crystal	space group	functional	remark	maximum zone-center phonon frequency (no LO-TO splitting) [1/cm]
SnZr5	I-43d	ML-r²SCAN	without LO-TO splitting	198